{"compound": "C6H8Cl8N4Pt", "space_group": "Pnnm", "system": "interstitial Cl", "method": "ML-HSE06 hybrid DFT", "remark": "further charges may be stable", "(1+/0) defect level above the top of the valence band [eV]": 1.33}
{"compound": "CaO6TeTi", "space_group": "P312", "system": "Br replacing Te", "method": "ML-HSE06 hybrid DFT", "remark": "further charges may be stable", "(1+/0) defect level above the top of the valence band [eV]": 1.65}
{"compound": "BiPSe2", "space_group": "I-42d", "system": "Zn replacing Bi", "method": "ML-r2SCAN with HSE06 band edges", "remark": "further charges may be stable", "(1+/0) defect level above the top of the valence band [eV]": 0.25}
{"compound": "CaO3Pd", "space_group": "Cmcm", "system": "O monovacancy", "method": "ML-r2SCAN with HSE06 band edges", "remark": "further charges may be stable", "(1+/0) defect level above the top of the valence band [eV]": 1.03}